Q: What does ML-r²SCAN give for Ba3Ca4Al2Si [R-3m]?
A: The modulus of elasticity in shear is 14.4 GPa.

Q: What does ML-r2SCAN+U give for triclinic CsRbBaCoF12 [P1]?
A: The predicted band gap is 1.12 eV.

Task: estimate the ML-r²SCAN result for orthorhombic Y12Ti2In5Ag3O5 [Cmmm].
Answer: predicted band gap 0.00 eV

Task: estimate the ML-HSEsol result for orthorhombic GaZr3N5 [Cmcm] (remark: without LO-TO splitting).
Answer: maximum zone-center phonon frequency (no LO-TO splitting) 799 1/cm